* cubic GaSb(100) on monoclinic LaNbO4(22-1), lattice match 2: ML-r2SCAN+rVV10 with HSE06 band edges valence band offset of GaSb with respect to LaNbO4 4.34 eV
* PtGeCrO6 [P42nm]: ML-r²SCAN (remark: without LO-TO splitting) highest optical phonon frequency at Γ 785 cm⁻¹